formula; symmetry; functional; result
HfPd12Al3; P4/mmm, tetragonal; ML-r²SCAN; unscreened plasma energy of the conduction electrons 3.7 eV
Y9ScIn2Ga4Ir2; P1, triclinic; ML-r²SCAN; stiffness coefficient c11 112 GPa
PdTa3; P4/mmm; ML-r²SCAN; −ε1/ε2 at 633 nm 0.2
ZnIr14P16; I-42m, tetragonal; ML-r²SCAN; atomic volume 15 Å³/atom